Estimates, from a fitted model

Columns: ML-estimated elastic stiffness c_11 [GPa]; ML-estimated energy of formation [eV/atom]
SmSrSbP₂O₇ [I4₁/a] | 120 -2.80
N₂PtO₄ | 61 -0.21
K₄CeAu₁₀ | 90 -0.39
CaCe2 | 28 -0.04
Ir₀.₄Cr₀.₆O₂ | 360 -1.53
Si₃Te₄ | 35 -0.14
LaFe4Co12 | 200 -0.08
La₀.₂Tb₁.₈Sn₂O₇ [Fd3̄m] | 320 -2.92
SrZnPbClF₇ | 78 -2.65
barium bromochloride [P4/nmm] | 54 -2.83
Rb12CeCl8O4 | 37 -2.15
GePd3 [Pm-3n] | 230 -0.48
Ti₀.₄₈Ta₀.₅₂ | 170 -0.02
Hf₀.₉₆₂P₀.₀₃₈O₂ | 380 -3.85
LiLaS₂ | 90 -2.12
CoGdCl₂ | 75 -1.66